Approximate values from a learned model for possibly hypothetical materials (not first-principles results)

Task: estimate the ML-r2SCAN+D3 result for amorphous germanium-selenium-sulfur (25 at.% Ge, 56 at.% Se and 19 at.% S) (remark: a learned potential made the glass).
Answer: estimated band gap excluding tail states 1.91 eV

Task: estimate the ML-r2SCAN+D3 result for amorphous gallium-arsenic-selenium (8 at.% Ga, 19 at.% As and 73 at.% Se) (remark: a learned potential made the glass).
Answer: estimated band gap excluding tail states 1.47 eV

Q: What does ML-r2SCAN+D3 give for amorphous gallium-arsenic-antimony-selenium (5 at.% Ga, 8 at.% As, 18 at.% Sb and 69 at.% Se) (remark: a learned potential made the glass)?
A: The estimated band gap excluding tail states is 1.22 eV.

Task: estimate the ML-DFT-HSE06 result for amorphous antimony-tellurium (36 at.% Sb and 64 at.% Te) (remark: a learned potential made the glass).
Answer: estimated band gap excluding tail states 1.16 eV

Q: What does ML-DFT-HSE06 give for amorphous As96Ta4 oxynitride with 13% N (remark: a learned potential made the glass)?
A: The estimated band gap Eg including band-tail states is 3.60 eV.

Q: What does ML-DFT-r2SCAN give for amorphous Si60Ti40 oxynitride with 23% N (remark: a learned potential made the glass)?
A: The estimated band gap Eg including band-tail states is 2.09 eV.

Q: What does ML-DFT-HSE06 give for amorphous Si14.8Sr14.4Sc13.1O45.6N12.1 (remark: a learned potential made the glass)?
A: The estimated band gap Eg including band-tail states is 4.04 eV.

Q: What does ML-DFT-HSE06 give for amorphous La-doped SiO2 (22 cation % La) (remark: a learned potential made the glass)?
A: The estimated band gap Eg including band-tail states is 5.83 eV.

Task: estimate the ML-DFT-r2SCAN result for amorphous (Si0.79Ti0.21)O2 (remark: a learned potential made the glass).
Answer: estimated band gap Eg including band-tail states 3.76 eV

Q: What does ML-r2SCAN+D3 give for amorphous Ge21Sb8S71 (remark: a learned potential made the glass)?
A: The estimated band gap excluding tail states is 2.28 eV.

Task: estimate the ML-r2SCAN+D3 result for amorphous magnesium-tellurium (21 at.% Mg and 79 at.% Te) (remark: a learned potential made the glass).
Answer: estimated band gap excluding tail states 1.16 eV

Task: estimate the ML-r2SCAN+D3 result for amorphous As10Si8Se82 (remark: a learned potential made the glass).
Answer: estimated band gap excluding tail states 1.72 eV

Q: What does ML-DFT-HSE06 give for amorphous Si-Al-Y-O (cation ratio Si:Al:Y = 64:27:9) (remark: a learned potential made the glass)?
A: The estimated band gap Eg including band-tail states is 5.85 eV.

Q: What does ML-DFT-r2SCAN give for amorphous Si31.1Y5.9O46.6N16.4 (remark: a learned potential made the glass)?
A: The estimated band gap Eg including band-tail states is 3.69 eV.

Q: What does ML-DFT-HSE06 give for amorphous gallium-germanium-antimony-tellurium-selenium (25 at.% Ga, 17 at.% Ge, 30 at.% Sb, 18 at.% Te and 10 at.% Se) (remark: a learned potential made the glass)?
A: The estimated band gap excluding tail states is 1.46 eV.

Q: What does ML-DFT-r2SCAN give for Y0.43Si0.38Mg0.13Ti0.06O1.287N0.245 glass (remark: a learned potential made the glass)?
A: The estimated band gap Eg including band-tail states is 3.01 eV.

Q: What does ML-DFT-HSE06 give for amorphous gallium-silicon-arsenic-selenium (18 at.% Ga, 5 at.% Si, 20 at.% As and 57 at.% Se) (remark: a learned potential made the glass)?
A: The estimated band gap excluding tail states is 2.25 eV.

Task: estimate the ML-DFT-HSE06 result for amorphous Si20.8Mg20Sc1.7O44.3N13.2 (remark: a learned potential made the glass).
Answer: estimated band gap Eg including band-tail states 4.35 eV

Task: estimate the ML-DFT-HSE06 result for amorphous Si90Mg10 oxynitride with 14% N (remark: a learned potential made the glass).
Answer: estimated band gap Eg including band-tail states 4.98 eV

Q: What does ML-DFT-HSE06 give for amorphous Ge19As12Se24Te45 (remark: a learned potential made the glass)?
A: The estimated band gap excluding tail states is 1.56 eV.

Q: What does ML-DFT-r2SCAN give for amorphous (La0.69Al0.27Sc0.04)2O3 (remark: a learned potential made the glass)?
A: The estimated band gap Eg including band-tail states is 3.94 eV.

Task: estimate the ML-r2SCAN+D3 result for amorphous germanium-tellurium-selenium (18 at.% Ge, 5 at.% Te and 77 at.% Se) (remark: a learned potential made the glass).
Answer: estimated band gap excluding tail states 1.65 eV

Task: estimate the ML-DFT-HSE06 result for amorphous Sr42Si41Sc17 oxide (remark: a learned potential made the glass).
Answer: estimated band gap Eg including band-tail states 5.37 eV

Q: What does ML-r2SCAN+D3 give for amorphous cesium-gallium-germanium-silicon-arsenic (15 at.% Cs, 12 at.% Ga, 45 at.% Ge, 7 at.% Si and 21 at.% As) (remark: a learned potential made the glass)?
A: The estimated band gap excluding tail states is 1.46 eV.

Task: estimate the ML-DFT-r2SCAN result for amorphous Si23.5Al12Y4.4O37.3N22.9 (remark: a learned potential made the glass).
Answer: estimated band gap Eg including band-tail states 3.49 eV

Q: What does ML-DFT-HSE06 give for amorphous silicon-selenium (11 at.% Si and 89 at.% Se) (remark: a learned potential made the glass)?
A: The estimated band gap excluding tail states is 2.37 eV.

Q: What does ML-DFT-HSE06 give for amorphous Si-Sc-Y-O (cation ratio Si:Sc:Y = 49:44:7) (remark: a learned potential made the glass)?
A: The estimated band gap Eg including band-tail states is 5.60 eV.

Q: What does ML-DFT-HSE06 give for amorphous Si90Ta7Sr3 oxide (remark: a learned potential made the glass)?
A: The estimated band gap Eg including band-tail states is 5.53 eV.

Q: What does ML-r2SCAN+D3 give for amorphous gallium-arsenic-sulfur (28 at.% Ga, 33 at.% As and 39 at.% S) (remark: a learned potential made the glass)?
A: The estimated band gap excluding tail states is 1.82 eV.

Q: What does ML-DFT-HSE06 give for amorphous Sc/Ta-doped SiO2 (14 cation % Sc and 4 cation % Ta) (remark: a learned potential made the glass)?
A: The estimated band gap Eg including band-tail states is 5.73 eV.

Q: What does ML-r2SCAN+D3 give for amorphous germanium-antimony-sulfur (13 at.% Ge, 5 at.% Sb and 82 at.% S) (remark: a learned potential made the glass)?
A: The estimated band gap excluding tail states is 2.22 eV.

Q: What does ML-DFT-HSE06 give for amorphous gallium-antimony-selenium (21 at.% Ga, 27 at.% Sb and 52 at.% Se) (remark: a learned potential made the glass)?
A: The estimated band gap excluding tail states is 1.89 eV.